Estimates, from a fitted model

Table. ML-estimated lattice constant a [Å].
CaFe1.85Co0.15Si2 [I4/mmm, #139] | 4.083
Lu6RuSb2 [P-62m, #189] | 8.04
CuTl2 [I4/mcm] | 6.64
γ-Fe23C6 | 6.46
CeAl3Rh [I4mm, #107] | 4.877
Na3Ca3Al0.92Ga0.08Sb4 [P6_3mc, #186] | 9.90
Ca0.88Ba0.12TiO3 [P4mm, #99] | 4.056
NaYGaF6 [P-31c] | 6.43
Li6AsS5I [F-43m, #216] | 9.03
Dy2NiPb4Ge2 [I4/mmm] | 5.708
Nb2B0.1N0.9O [P6_3/mmc, #194] | 3.755
F6KNa2Tb [Fm-3m, #225] | 8.74
Hf0.94Zr0.06N0.97O0.01 [Fm-3m, #225] | 4.997
Hf4Sc [Im-3m, #229] | 4.124
Al3Sc0.96Nb0.04 [Pm-3m] | 4.042
GaScO3 [R-3c, #167] | 4.921
Sr21N40 [P31m, #157] | 4.352
Sr2NiN2 [I4/mmm, #139] | 3.825
Ti0.97Zr0.03C [Fm-3m, #225] | 4.587
VC0.7N0.3 [Fm-3m, #225] | 4.120
Li2Re [P63/mmc] | 3.652
K2SnF6 [P4_2/mnm, #136] | 6.139
OAsNb [P4/nmm, #129] | 4.414
Fe2(HVO3)3 [P6_3/m, #176] | 7.21